{"compound": "K2LiFeF6", "space_group": "Immm, #71", "method": "ML-r2SCAN+U", "electron effective mass [m_e]": 35}
{"compound": "LaMg2GaO5", "space_group": "I4/mcm, #140", "method": "ML-DFT-r2SCAN", "electron effective mass [m_e]": 0.46}
{"compound": "Ca4MgCdTe6", "space_group": "I-42m, #121", "method": "ML-r2SCAN+rVV10", "electron effective mass [m_e]": 0.40}
{"compound": "C16H10BrNO3", "space_group": "P-1, #2", "method": "ML-r2SCAN+rVV10", "electron effective mass [m_e]": 7.3}
{"compound": "LiCdBS3", "space_group": "Cc, #9", "method": "ML-r2SCAN+rVV10", "electron effective mass [m_e]": 0.86}
{"compound": "(NH4)2SnF6", "space_group": "P6_3mc, #186", "method": "ML-r2SCAN+U+rVV10", "electron effective mass [m_e]": 0.64}
{"compound": "Cs2CrAtO6", "space_group": "C2/m, #12", "method": "ML-r2SCAN+U", "electron effective mass [m_e]": 3.0}
{"compound": "FrRb2Tb3Zn3Cl18", "space_group": "I4mm", "method": "ML-r2SCAN+rVV10", "electron effective mass [m_e]": 1.34}
{"compound": "Tl16Zn7GeH4Cl28", "space_group": "P21/m", "method": "ML-r2SCAN+rVV10", "electron effective mass [m_e]": 0.94}
{"compound": "TlLi2BiCl6", "space_group": "R-3, #148", "method": "ML-r2SCAN+rVV10", "electron effective mass [m_e]": 0.97}
{"compound": "ordered Cd0.2Zn0.8Te", "space_group": "P3m1, #156", "method": "ML-DFT-r2SCAN", "electron effective mass [m_e]": 0.124}
{"compound": "RbCaNpCl6", "space_group": "P-31c", "method": "ML-r2SCAN+U+rVV10", "electron effective mass [m_e]": 41}